These calculated values have been blurred a little, so none is exact.

Within the approximate HSE06 with spin–orbit coupling approximation, the ΔE$_{seg}$ (bulk reference) for As_Ge at the a-Ti$_{0.50}$(Si,Ge)0.50/Si$_{0.5}$Ge$_{0.5}$ contact (plane 2, site 1, 2 Ge + 2 Si neighbours, sample 2) takes the value about -0.8 eV.
Estimated E$_{mig}$ within the (0 0 1) plane for interstitial platinum (Pt$_{i}$) diffusion in tetragonal SnO (No. 129, tetragonal, neutral) (approximate HSE06): about 0.22 eV.
Entry for a film of Sc$_2$Pt on 6H-SiC (000-1) (remark: this method failed its lab check): approximate r2SCAN with HSE06 band edges Schottky barrier to the conduction band = about 0.8 eV.
For a system consisting of Cu as an interstitial at the interface of Ge on Si(110) (1.59×10¹⁴ per cm²) (remark: another sort of site lies lower), the approximate HSE06 segregation energy relative to bulk silicon is 0.0 eV.
Going by approximate r2SCAN, the E$_{rel}$ (substitutional, Si atomic layer 3, main interface site = 0) for In incorporated on Ge or Si sites at the boundary between the Ge layer and the underlying Si(001) (1.69×10¹⁴ per cm²) should be 0.43 eV.
For the highest saddle-point energy for solute jumps of the zinc–vacancy pair moving on the gallium sublattice in monoclinic Ga$_2$O$_3$ (No. 12, β-phase, -4 charge state) (remark: The guest and the vacancy have formal charges of one sign, so they may repel, and be kept together only by the definition), approximate r2SCAN yields 0.73 eV.
The approximate HSE06 data give the (1−/2−) level relative to the valence band maximum for a magnesium substitutional on silicon adjacent to a silicon antisite on the nitrogen site (Mg$_{Si}$–Si$_{N}$) in β-Si$_3$N$_4$ (No. 176) as about 3.95 eV.
Based on approximate HSE06, the E$_{bind}$ (neutral pair from neutral constituents, energy cost of separating the pair) for an arsenic substitutional on nitrogen adjacent to interstitial gallium (As$_{N}$–Ga$_{i}$) in GaN is estimated at about 0.95 eV.
With the approximate HSE06 with spin–orbit coupling functional, the conduction band offset E$_c$(In$_{0.6875}$Al$_{0.3125}$P) − E$_c$(Ge) for the junction between Ge and In$_x$Al$_{1-x}$P (x = 0.6875), strained to Ge (110) (remark: this method failed a lab check: barrier for electrons) works out to 0.35 eV.
Here the vacancy formation energy for the zirconium–vacancy pair moving on the tantalum sublattice in cubic Ta (No. 229, bcc) is given by approximate r2SCAN as about 2.67 eV.
System: the S-segregated Σ5(210) GB of Cu (5-fold cell, interstitial position 1); functional: approximate r2SCAN; E$_{seg}$ per defect: about -1.37 eV.
For As- or P-site C at the In$_{0.5}$Ga$_{0.5}$As-on-InP(001) interface (1.43×10¹⁴ per cm²), we find the approximate r2SCAN energy to transfer the dopant from the InP interior to the interface to be about -0.24 eV.
We report the approximate HSE06 with spin–orbit coupling valence band offset E$_v$(Zn$_{0.375}$Cd$_{0.625}$S) − E$_v$(Zn$_{0.8125}$Cd$_{0.1875}$S$_{0.875}$Se$_{0.125}$) for the junction between Zn$_x$Cd$_{1-x}$S (x = 0.375) and Zn$_{0.8125}$Cd$_{0.1875}$S$_{0.875}$Se$_{0.125}$, strained to ZnS$_{0.75}$Te$_{0.25}$ (001) as about 0.0 eV.
Evaluating the solute segregation energy at the strongest trapping site for a solid solution of niobium in tantalum at a temperature of 900 K with approximate r2SCAN gives -0.12 eV.
For a fluorine substitutional on sulfur adjacent to a selenium substitutional on sulfur (F$_{S}$–Se$_{S}$) in 2H-MoS$_2$ (remark: F_S–Se_S(0) has its parts in two layers), the approximate HSE06 E$_{bind}$ (neutral pair from neutral constituents, energy cost of separating the pair) is about 0.12 eV.
